Estimates for ideal, clean interfaces

compound & functional & remark & work of separation [J/m²] \\
\hline
LaMg(111) on top of GaP(110) & ML-r2SCAN+rVV10 & this method failed a lab check: work of separation & 1.9 \\
Zr$_{3}$Te(110) on top of TaN(10-10) [P-62m] & ML-r2SCAN+rVV10 & - & 4.9 \\
Au(001) on NiSi(111) (MnP structure) & ML-r2SCAN+rVV10 & this method has passed no lab check, and failed one on pairs that react & 2.6 \\
Nb$_{5}$N$_{6}$(0001) on top of CoGa$_{3}$(111) & ML-r2SCAN+rVV10 & - & 2.5 \\